Surrogate-model predictions

monoclinic Ga<sub>2</sub>O<sub>3</sub>, Mo incorporated on the Ga sublattice adjacent to Cu incorporated on the Ga sublattice by surrogate HSE06 => E<sub>bind</sub> for Cu<sub>Ga</sub>[0] + Mo<sub>Ga</sub>[3+] → (Cu<sub>Ga</sub>-Mo<sub>Ga</sub>)[3+] (positive if bound) 0.31 eV
m-HfO<sub>2</sub>, N interstitial adjacent to the K interstitial by surrogate HSE06 => E<sub>bind</sub> for E<sub>F</sub> = E<sub>v</sub> + E<sub>g</sub>/2 (positive if bound) 0.61 eV
zinc-blende Si<sub>0.5</sub>Ge<sub>0.5</sub> (space group F-43m, cubic), Be incorporated on the Ge sublattice adjacent to B incorporated on the Si sublattice, long-range-ordered alloy by ML-predicted HSE06 => E<sub>bind</sub> for B<sub>Si</sub>[1−] + Be<sub>Ge</sub>[2−] + 2 h⁺ → (B<sub>Si</sub>-Be<sub>Ge</sub>)[1−] (positive if bound) -0.61 eV
monoclinic ZrO2 (space group P21/c), Ta on Zr's site next to W on Zr's site by estimated HSE06 => E<sub>bind</sub> for Ta<sub>Zr</sub>[1+] + W<sub>Zr</sub>[2+] → (Ta<sub>Zr</sub>-W<sub>Zr</sub>)[3+] (positive if bound) -0.18 eV
4H-SiC (space group P6<sub>3</sub>mc, hexagonal), native Si interstitial adjacent to Mn incorporated on the C sublattice by ML-estimated HSE06 => E<sub>bind</sub> for E<sub>F</sub> = E<sub>v</sub> + E<sub>g</sub>/2 (positive if bound) 2.22 eV
wurtzite GaN (space group P63mc), interstitial Co next to interstitial Mn by ML-HSE06 => E<sub>bind</sub> for Co<sub>i</sub>[1+] + Mn<sub>i</sub>[0] → (Co<sub>i</sub>-Mn<sub>i</sub>)[1+] (positive if bound) 0.5 eV
2H-MoS<sub>2</sub>, Cu interstitial adjacent to Al incorporated on the Mo sublattice by ML-HSE06 => E<sub>bind</sub> for Al<sub>Mo</sub>[1−] + Cu<sub>i</sub>[1+] → (Al<sub>Mo</sub>-Cu<sub>i</sub>)[0] (positive if bound) 0.76 eV